Surrogate-model predictions

corundum Al2O3 [R-3c], tantalum–vacancy pair moving on the aluminum sublattice, singly negative | surrogate r²SCAN | migration barrier: 2.75 eV
quartz (SiO2) [P3_221], substitutional carbon impurity at the oxygen site next to an oxygen self-interstitial | surrogate HSE | binding energy (positive if they attract) (C_O(0) + O_i(-2) → C_O–O_i(-2)): 1.39 eV
4H-SiC [P63mc], Ag on C's site next to P on Si's site | ML-estimated HSE (remark: shallow levels aren't counted) | transition level above valence band (+1/0): 0.94 eV
C-type Sc2O3, substitutional aluminum impurity at the scandium site next to a substitutional boron impurity at the scandium site | estimated HSE | binding energy (positive if they attract) (Al_Sc(0) + B_Sc(+1) → Al_Sc–B_Sc(+1)): 0.51 eV